Estimated by a model fitted to DFT

{"compound": "CoGe2(201)/AlInN2(100) [wurtzite (11-20)] interface", "method": "ML-predicted r²SCAN+rVV10", "remark": "this method failed a lab check: work of separation", "separation work [J m-2]": 1.77}
{"compound": "Pm-3m YAg(111) on Fm-3m SrS(100)", "method": "ML-predicted r²SCAN+rVV10", "remark": "this method failed a lab check: work of separation", "separation work [J m-2]": 1.02}
{"compound": "Sr3SnO(100)/AgScO2(01-12) interface", "method": "ML-predicted r²SCAN+rVV10", "remark": "this method failed a lab check: work of separation", "separation work [J m-2]": 1.49}
{"compound": "HfN(100)/CoSi(110) interface", "method": "ML-predicted r²SCAN+rVV10", "separation work [J m-2]": 2.38}
{"compound": "TmIn3(100)/SiC(100) (F-43m) interface", "method": "ML-predicted r²SCAN+rVV10", "remark": "this method failed a lab check: work of separation", "separation work [J m-2]": 3.73}
{"compound": "hexagonal Co(10-11)/LuIr2(111) interface", "method": "ML-predicted r²SCAN+rVV10", "separation work [J m-2]": 4.12}
{"compound": "Ir(111)/Mo5Ge3(101) interface", "method": "ML-predicted r²SCAN+rVV10", "separation work [J m-2]": 4.88}
{"compound": "Mg2Ge(111)/TlErS2(0001) interface", "method": "ML-predicted r²SCAN+rVV10", "separation work [J m-2]": 0.33}